Machine-learning estimates, not calculations

Calculations on the As_Si-Mn_i complex in Si with estimated hybrid DFT (HSE06) yield an association energy (energy cost of separating the pair) for E_F = E_v + E_g/2 of -0.3 eV. With ML-estimated hybrid DFT (HSE06), we obtain for the K_Al-Zr_Al complex in sapphire (Al2O3) an association energy (energy cost of separating the pair) for (K_Al-Zr_Al)^{•••} from K_Al^{••} + Zr_Al^{•} of -0.18 eV. With ML-predicted hybrid DFT (HSE06), we obtain for Be on In's site next to a vacancy of O in bixbyite In2O3 in Ia-3 an association energy (energy cost of separating the pair) for (Be_In-v_O)^{•} from Be_In′ + v_O^{••} of 1.74 eV. Calculations on the Cl_S-Sr_W complex in 2H-WS2 in P63/mmc with ML-predicted hybrid DFT (HSE06) yield an association energy (energy cost of separating the pair) for neutral defects of 2.07 eV. Calculations on O on As's site next to Re on In's site in CuAu-I ordered InGaAs2 in P-4m2 (an ordered alloy) with ML-estimated hybrid DFT (HSE06) yield an association energy (energy cost of separating the pair) for neutral defects of 0.43 eV. With ML-hybrid DFT (HSE06), we obtain for the Ti_Ga-F_i complex in GaN an association energy (energy cost of separating the pair) for p-type limit, E_F = E_v of -0.01 eV. With ML-predicted hybrid DFT (HSE06), we obtain for Sc on Hf's site next to Te on O's site in monoclinic HfO2 in P21/c an association energy (energy cost of separating the pair) for (Sc_Hf-Te_O)^{•••••} from Sc_Hf′ + Te_O^{••••••} of 2.17 eV. Calculations on the H_i-N_i complex in beta-Ga2O3 in C2/m with ML-predicted hybrid DFT (HSE06) yield an association energy (energy cost of separating the pair) for (H_i-N_i)^{×} from H_i^{•} + N_i′ of 1.53 eV. Calculations on F on As's site next to Ni on Ga's site in zinc-blende GaAs in F-43m with ML-hybrid DFT (HSE06) yield an association energy (energy cost of separating the pair) for neutral defects of 1.45 eV. Calculations on Be on Si's site next to Y on Zr's site in ZrSiO4 in I41/amd with ML-hybrid DFT (HSE06) yield an association energy (energy cost of separating the pair) for (Be_Si-Y_Zr)^{×} from Be_Si^{•} + Y_Zr′ of 0.81 eV. With surrogate hybrid DFT (HSE06), we obtain for sodium at the scandium position neighboring niobium at the scandium position in cubic scandium(III) oxide in Ia-3, No. 206 an association energy (energy cost of separating the pair) for n-type limit, E_F = E_c of -0.17 eV. Calculations on the Ca_Sn-In_Sn complex in tetragonal rutile SnO2 with ML-predicted hybrid DFT (HSE06) yield an association energy (energy cost of separating the pair) for (Ca_Sn-In_Sn)′′′ from Ca_Sn′′ + In_Sn′ of -0.85 eV. Calculations on the Zr_Al-Ni_i complex in AlN with estimated hybrid DFT (HSE06) yield an association energy (energy cost of separating the pair) for (Zr_Al-Ni_i)^{•} from Zr_Al^{•} + Ni_i^{×} of 0.4 eV. With ML-estimated hybrid DFT (HSE06), we obtain for the N_O-S_O complex in monoclinic ZrO2 an association energy (energy cost of separating the pair) for neutral defects of 0.55 eV. Calculations on the In_Ge-Co_i complex in Ge with surrogate hybrid DFT (HSE06) yield an association energy (energy cost of separating the pair) for n-type limit, E_F = E_c of 0.38 eV. Calculations on Ge on Si's site next to interstitial vanadium (V, which isn't a vacancy) in α-quartz SiO2 in P3221 with estimated hybrid DFT (HSE06) yield an association energy (energy cost of separating the pair) for (Ge_Si-vanadium_i)^{×} from Ge_Si^{×} + vanadium_i^{×} of 1.18 eV.